Estimates for ideal, clean interfaces

Ni2Si(100) (Co2Si type)–Li(110) interface; ML-r2SCAN+rVV10 (remark: this method has passed no lab check, and failed one on pairs that react); work of separation 2.41 J/m²
cubic ZrN(100)/cubic LaTe(100); ML-r2SCAN+rVV10; work of separation 1 J/m²
tetragonal CuAl2(101)/rhombohedral KLaO2(10-14); ML-r2SCAN+rVV10 (remark: this method failed a lab check: work of separation); work of separation 0.94 J/m²
orthorhombic Nb2C(201)/orthorhombic ZnSiN2(100); ML-r2SCAN+rVV10 (remark: this method failed a lab check: work of separation); work of separation 2.92 J/m²
orthorhombic ScSi(111)/rhombohedral RbDyO2(10-14); ML-r2SCAN+rVV10 (remark: this method failed a lab check: work of separation); work of separation 1.02 J/m²
hexagonal Pd2Si(10-10)/hexagonal SrAgP(10-10); ML-r2SCAN+rVV10 (remark: this method failed a lab check: work of separation); work of separation 1.81 J/m²
cubic Ni(110)/tetragonal Hf2Ge(211); ML-r2SCAN+rVV10; work of separation 3.87 J/m²
cubic NiAl(110)/cubic Th3Sb4(110); ML-r2SCAN+rVV10 (remark: this method failed a lab check: work of separation); work of separation 1.86 J/m²
cubic Bi2Ir2O7(111)/hexagonal BN(0001); ML-r2SCAN+rVV10 (remark: this method failed a lab check: work of separation); work of separation 0.53 J/m²
MgSiN2(100) (β-NaFeO2 type)–Co(0001) interface; ML-r2SCAN+rVV10 (remark: this method failed its lab check); work of separation 2.37 J/m²
cubic BP(110)/tetragonal ZnSnSb2(110); ML-r2SCAN+rVV10; work of separation 1.07 J/m²
rhombohedral Ti8C5(01-12)/cubic NdTe(100); ML-r2SCAN+rVV10; work of separation 1.64 J/m²
I41/a ZrGeO4(001) on P213 RuGe(100); ML-r2SCAN+rVV10; work of separation 1.32 J/m²
monoclinic TaSe3(001)/orthorhombic CdP2(010); ML-r2SCAN+rVV10 (remark: this method failed a lab check: work of separation); work of separation 0.62 J/m²
monoclinic Ir4Si5(001)/rhombohedral KLaO2(10-14); ML-r2SCAN+rVV10 (remark: this method failed a lab check: work of separation); work of separation 1.31 J/m²
orthorhombic BeO2H2(001)/hexagonal BeO(11-20); ML-r2SCAN+rVV10; work of separation 1.44 J/m²
monoclinic Ba2Bi2O5(100)/monoclinic Ga4GeO8(20-1); ML-r2SCAN+rVV10; work of separation 1.24 J/m²
cubic Fe(100)/tetragonal Pt2Si(101); ML-r2SCAN+rVV10; work of separation 3.24 J/m²
Sc-terminated ScB2(0001) (aluminium diboride type)–Tl(0001) interface; ML-r2SCAN+rVV10 (remark: this method has passed no lab check, and failed one on pairs that react); work of separation 1.85 J/m²
hexagonal YGa2(11-20)/tetragonal TiH2(101); ML-r2SCAN+rVV10; work of separation 1.82 J/m²
Fm-3m Pt(110) on P21/m TiS3(10-1); ML-r2SCAN+rVV10 (remark: this method failed a lab check: work of separation); work of separation 1.99 J/m²
SnO(001) (litharge type)–Ce(001) interface; ML-r2SCAN+rVV10 (remark: this method failed a lab check: a work of adhesion's change between two substrates); work of separation 0.92 J/m²
rhombohedral CaSnO3(0001)/orthorhombic SrCaSi(001); ML-r2SCAN+rVV10; work of separation 1.09 J/m²
P42/mnm MoO2(101) on P4/mmm MnAl(201); ML-r2SCAN+rVV10; work of separation 2.43 J/m²